Surrogate-model predictions

{"formula": "alpha-quartz SiO2", "sg": "P3221", "case": "nearest-neighbour configuration of a vacant O site and Li on the Si sublattice", "xc": "ML-HSE06", "binding energy evaluated at mid-gap [eV]": 4.23}
{"formula": "β-Si3N4", "case": "Zr on the Si sublattice and P occupying one Si site on neighbouring sites", "xc": "ML-estimated HSE06", "binding energy (positive if they attract) (P_Si(+1) + Zr_Si(0) → P_Si–Zr_Si(+1)) [eV]": 0.28}
{"formula": "4H-SiC", "case": "single Ga atom replacing Si as a nearest neighbour of Na at an interstitial site", "xc": "surrogate HSE06", "binding energy (attraction positive) for Ga_Si(-1) + Na_i(+1) → Ga_Si–Na_i(0) [eV]": 0.67}
{"formula": "m-ZrO2", "case": "Cl on O's site next to P on O's site", "xc": "surrogate HSE06", "energy released by the reaction Cl_O(+1) + P_O(-1) → Cl_O–P_O(0) [eV]": 0.51}